Formula, Space group, Theory, Remark, Result
intermetallic Sr2Cu2In (310) surface, Immm, ML-r2SCAN meta-GGA, -, work function 2.97 eV
Ni(111) on SnO2(110) (rutile structure), -, ML-r2SCAN+rVV10 with HSE06 band edges, -, electron barrier -0.07 eV
Tl(0001)/ML h-BN contact, -, ML-r2SCAN+rVV10 with HSE06 band edges, this method failed a lab check, electron barrier 2.17 eV
B8 P8 Ru1 Si15, C2, ML-r2SCAN meta-GGA, -, bulk modulus 133 GPa